Estimates, from a fitted model

Each compound, then its ML-estimated fundamental gap [eV]
Sb0.58Bi1.04In0.3S3.08, 1.25
SrMgSe3.6SnTe0.4, 1.81
potassium cadmium oxide K2Cd3O4, 2.43
Sn0.41Ca0.59Se, 1.35
RbAlSe2, 3.53
copper gallium aluminum selenide Cu0.881Ga5.4331Al0.1109Se7.575, 1.94
P0.8N0.2, 0.87
Be-Bi compound Be3Bi2, 0.22
Nd3InS6, 1.91
lead barium selenide Pb0.92Ba0.08Se, 0.36
lanthanum nickel iron oxide La0.6NiFe1.4O4, 1.87
gadolinium europium cobalt oxide Gd0.6Eu0.4CoO2.968, 1.24
Cr3Rb2Si3O16, 2.12
In6CdK2Te2S9, 2.36
lanthanum magnesium phosphide LaMg3P3, 1.12
CdSi0.92Sn0.08As2 (space group I-42d), 1.42